Estimates, from a fitted model

For each compound: ML-estimated average volume per atom [Å³]; ML-estimated Debye temperature [K]
PSiFO3 (P21/c), 14.80 322
LaNaKTaS5 (P4/nmm), 25.7 219
La3Mo(ClO2)3, 16.37 322
Rb4Sn0.4Ge22.6, 24.3 251
ErMgPd0.85Ir0.15, 21.1 213
Cs2IN3 (P4/mbm), 29.9 134
MgSnF6, 13.50 363
TbInRh2, 18.09 283